Estimates for ideal, clean interfaces

At the ML-predicted r2SCAN+rVV10 level, wolframite InNbO4(010)/rhombohedral RbTmO2(10-14) shows an ideal work of separation of 1 J/m².
According to ML-predicted r2SCAN+rVV10, tetragonal Y2BiO2(101)/hexagonal PrBr3(10-10) (remark: this method failed a lab check: work of separation) has an ideal work of separation of 0.6 J/m².
At the ML-predicted r2SCAN+rVV10 level, hexagonal Zn(0001)/hexagonal Si3N4(10-10) (remark: this method failed a lab check: work of separation) shows an ideal work of separation of 1.7 J/m².
At the ML-predicted r2SCAN+rVV10 level, hexagonal LaCu2(0001)/Td-TaIrTe4(001) shows an ideal work of separation of 1.3 J/m².
According to ML-predicted r2SCAN+rVV10, Nb(110) on a spinel-structured MgGa2O4(001) substrate (remark: this method failed a lab check: a work of adhesion's change between two substrates) has an ideal work of separation of 1.6 J/m².
At the ML-predicted r2SCAN+rVV10 level, hexagonal Hf(0001)/orthorhombic ZrGe2(010) shows an ideal work of separation of 4.5 J/m².
At the ML-predicted r2SCAN+rVV10 level, cubic HfB12(100)/δ-Ni2Si(100) shows an ideal work of separation of 4.2 J/m².
At the ML-predicted r2SCAN+rVV10 level, tetragonal MnGa(001)/cubic BaMoO3(100) shows an ideal work of separation of 3.4 J/m².
At the ML-predicted r2SCAN+rVV10 level, P-6m2 ZrTe(10-10) on F-43m GaAs(110) (remark: this method failed a lab check: work of separation) shows an ideal work of separation of 0.5 J/m².
At the ML-predicted r2SCAN+rVV10 level, Fd-3m YPt2(110) on Fm-3m CaF2(110) (remark: this method failed a lab check: work of separation) shows an ideal work of separation of 1 J/m².
At the ML-predicted r2SCAN+rVV10 level, cubic TiIr3(110)/orthorhombic BaTiO3(010) (remark: this method failed a lab check: work of separation) shows an ideal work of separation of 2.3 J/m².
According to ML-predicted r2SCAN+rVV10, P63/mmc WB2(0001) on P42/n Nb3Si(110) has an ideal work of separation of 6.3 J/m².
At the ML-predicted r2SCAN+rVV10 level, hexagonal NbN(10-10)/trigonal Ti2O(10-10) shows an ideal work of separation of 4.5 J/m².
According to ML-predicted r2SCAN+rVV10, Fm-3m Na2S(111) on P63/mmc YSF(0001) has an ideal work of separation of 1 J/m².
According to ML-predicted r2SCAN+rVV10, rhombohedral LiPb(11-20)/orthorhombic TiSi(001) has an ideal work of separation of 1.3 J/m².
At the ML-predicted r2SCAN+rVV10 level, cubic V3Si(100)/fcc Ni(111) shows an ideal work of separation of 4.8 J/m².
At the ML-predicted r2SCAN+rVV10 level, Fm-3m ZrN(100) on I4/mmm TiGa3(112) shows an ideal work of separation of 1.8 J/m².
At the ML-predicted r2SCAN+rVV10 level, fcc Th(110)/cubic ScB12(110) shows an ideal work of separation of 4.1 J/m².
According to ML-predicted r2SCAN+rVV10, rhombohedral Pt3Te4(0001)/cubic GaAs(110) (remark: this method failed a lab check: work of separation) has an ideal work of separation of 0.3 J/m².
According to ML-predicted r2SCAN+rVV10, Au(001) on a SrO-terminated cubic perovskite-structured SrTiO3(001) substrate (remark: this method failed a lab check: a work of adhesion's change between two substrates) has an ideal work of separation of 0.9 J/m².
At the ML-predicted r2SCAN+rVV10 level, Heusler Co2MnGe(110)/tetragonal Tb2O2Te(103) (remark: this method failed a lab check: work of separation) shows an ideal work of separation of 1.6 J/m².
At the ML-predicted r2SCAN+rVV10 level, tetragonal GeO2(100)/A-type Nd2O3(01-11) shows an ideal work of separation of 1.5 J/m².
According to ML-predicted r2SCAN+rVV10, Pb(001) on IrO2(110) (rutile structure) (remark: this method has passed no lab check, and failed one on pairs that react) has an ideal work of separation of 1.8 J/m².
According to ML-predicted r2SCAN+rVV10, Zr(0001) on an Al2O3(01−12) (corundum type) substrate (remark: this method failed a lab check: a work of adhesion's change between two substrates) has an ideal work of separation of 2.1 J/m².